Approximate values from a learned model (not first-principles results)

formula; symmetry; case; theory; remark; result
KPbBr3(130); Cmcm, no. 63; -; ML-r2SCAN+rVV10; -; ionization energy 6.1 eV
Mg6Sn5Te7Se4; P-1, no. 2; -; ML-r2SCAN+rVV10; -; predicted band gap 0.6 eV
amorphous SiO2–HfO2 dielectric stack incorporating a layer of Sr–Al–O with cation fractions of 75% Sr and 25% Al; -; -; ML-r2SCAN; "a learned potential made the glass; this method failed a lab check; the HfO2 is largely crystalline"; threshold shift -0.89 V
MoTcO5(132); C2, no. 5; -; an ML model of the study of adsorption in HSE06 (starting from r2SCAN's structures); -; adsorption energy of CO by HSE06 -0.9 eV
Ta–Te–S glass (38 at.% Ta, 40 at.% Te and 22 at.% S); -; -; ML-r2SCAN+rVV10; a learned potential made the glass; Young's modulus 46 GPa
Cr7BiRu3Pt21O48; Pc; neutral O vacancy, O-rich; ML-r2SCAN; -; formation energy 2.6 eV
Ge/Si0.8125Ge0.1875 on Si0.5Ge0.5(110); -; -; ML-HSE06+SOC; this method failed a lab check; electron barrier from the first layer into the second -0.3 eV
1L MoSe2 with an amorphous Ga0.7La0.3O0.91Ba0.39 overlayer; -; -; ML-r2SCAN with hybrid band edges; "a learned potential made the glass; this method failed a lab check"; electron barrier 2.1 eV
Sc8PdZn2; C2/m, no. 12; V_Sc^{0} center, Sc-rich growth conditions; ML-r2SCAN; -; formation energy 1.4 eV
Y5Tl5Te4S6; P1, no. 1; -; ML-r2SCAN; -; static dielectric constant 24
Ce4Ga24Si3Pd; C2/m, no. 12; -; ML-r2SCAN; -; plasma frequency 3.1 eV
Al; -; dilute Cr dopant; ML-r2SCAN; -; heat of solution from its element -0.4 eV
Ca4NF5; Immm, no. 71; 300 K; ML-r2SCAN; -; isotopically pure lattice thermal conductivity 5 W/(m K)
NaCa9HfIrO14; P-1, no. 2; -; ML-r2SCAN; -; shear modulus 64 GPa
LiBaAs; F-43m; -; ML-r2SCAN; -; electronic permittivity 7.7
ZnS(110) (F-43m) on SrMg2N2(10-11) (P-3m1); -; -; ML-r2SCAN+rVV10 with HSE06 band edges; -; valence offset (film less substrate) -1.2 eV
ZnSe(11-20); R3m, no. 160; from the bulk band edges; ML-HSE06; -; ionization energy 6.3 eV
PbTiO3/NaTa0.25Nb0.75O3 on SrTiO3(001); -; -; an ML model of a dielectric-dependent hybrid+SOC; this method failed a lab check; hole barrier from the first layer into the second 1.3 eV
NbAs(001) (I4_1md) deposited on RuGa2(001) (Fddd), coincidence cell 2; -; -; ML-r2SCAN+rVV10 with HSE06 band edges; this method failed a lab check; electron barrier 0.8 eV
Cr3AsLa; I4/mcm, no. 140; arsenic–chromium anti-site defect pair, charge: 0; ML-r2SCAN; -; energy to exchange two nearby atoms 2.7 eV
NbRuS4; P1; -; ML-r2SCAN+rVV10; -; plasma frequency 1.1 eV
Ge–Si–As glass (18 at.% Ge, 34 at.% Si and 48 at.% As); -; -; an ML model of a learned potential; -; density 4.2 g/cm³
Ti8CrBi2(112); Immm, no. 71; -; ML-r2SCAN; -; surface energy 1.4 J/m2
ErCo9Si2; P2/m, no. 10; -; ML-r2SCAN; -; phonon-limited resistivity at 300 K 44 μΩ cm
Nd(HCO2)(SO4)·H2O; P41; (001) surface; ML-r2SCAN+rVV10; -; surface energy 0.5 J/m2
TiHfO4(110); I4_1md, no. 109; -; ML-r2SCAN+rVV10; -; ionization energy 7.8 eV
Ti–Ta–Si–Te glass (22 at.% Ti, 13 at.% Ta, 21 at.% Si and 44 at.% Te); -; -; ML-r2SCAN; a learned potential made the glass; formation energy -0.3 eV/atom
Sn2VO5; C2/m; -; ML-r2SCAN+U+rVV10; -; predicted band gap 0.3 eV
Fm-3m YP(100) on F-43m InP(110); -; -; ML-r2SCAN+rVV10; this method failed a lab check; work of separation 0.7 J/m²
RaTa6O16; Amm2, no. 38; Co_Ta center; an ML model of the study of a defect (r2SCAN, against HSE06's band edges); further charges may be stable; defect's formation energy in mid-gap, under the growth that favours it 1.7 eV
β-Al0.75In0.5Ga0.75O3/β-Al1.25In0.5Ga0.25O3, (010) orientation, at the in-plane lattice constant of β-Al1.25Ga0.75O3; -; -; an ML model of a dielectric-dependent hybrid+SOC; this method failed a lab check; electron barrier from the first layer into the second 0.5 eV
CdSb2Se2S2; R-3m, no. 166; 300 K; ML-r2SCAN; -; isotopically pure lattice thermal conductivity 1.4 W/(m K)